Crystal  Space group  Theory  Cohesive energy with spin-orbit coupling [eV/atom]
Ac6Ag2IrPd  Cmmm  ML-r2SCAN  4.08
Ag3Ir2Ga3  C2/m  ML-r2SCAN  3.86
Nb4IrAl  F-43m  ML-r2SCAN  6.32
trigonal Mg2AlSi3Ni3  P3m1  ML-r2SCAN  4.25
orthorhombic La2GaBiP  Pmmn  ML-r²SCAN+rVV10  4.53
hexagonal SrV6Sn3Si  P-6m2  ML-r2SCAN  4.18
tetragonal TiZnAu  P4/nmm  ML-r2SCAN  3.54
cubic Ba3LaSb3  P2_13  ML-r²SCAN+rVV10  4.11
trigonal ScPdAlSi  P3m1  ML-r2SCAN  4.84
KScGeBr6  P312  ML-r²SCAN+rVV10  3.37
orthorhombic Sr4TiIrO8  Cmmm  ML-r2SCAN  5.70
monoclinic Te3Au3S  C2/m  ML-r2SCAN  2.88
cubic SrCaAuP  F-43m  ML-r2SCAN  3.75
rhombohedral In7CoI12  R-3  ML-r²SCAN+rVV10  2.27
orthorhombic CaAs2O5  Cmcm  ML-r2SCAN  4.54
hexagonal La33Ge3PtPb  P6/mmm  ML-r2SCAN  4.09